Compound & Space group & Case & Functional & Result \\
\hline
O$_3$Zr$_2$ & Cmcm, No. 63 & - & ML-DFT-LDA & shear elastic modulus 126 GPa \\
Hf$_2$Au/AlGaN$_2$(000$\bar{1}$) & - & - & ML-r2SCAN meta-GGA & interface energy per unit area -0.37 J/m² \\
phenakite-type Be$_2$GeO$_4$ & - & - & ML-HSE06 hybrid DFT & electronic contribution to the dielectric constant 2.94 \\
AgGeIrO$_6$ & C2/c, No. 15 & (010)-oriented surface & ML-r2SCAN meta-GGA & specific surface energy 0.90 J/m² \\